Approximate values from a learned model for materials that may not exist (not calculations):

When B31SbN32 (Imm2) is calculated with ML-r²SCAN, the electronic permittivity by r2SCAN is 4.43.